Learned estimates of DFT results for known or invented materials

* LaGa2(10-12) grown on TaAs(001), fit 2: ML-r2SCAN+rVV10 contact potential -0.67 eV
* LaLi3N5SbTi3 in C2/m, no. 12: ML-r2SCAN isochoric specific heat at 298 K 0.512 J/(g K)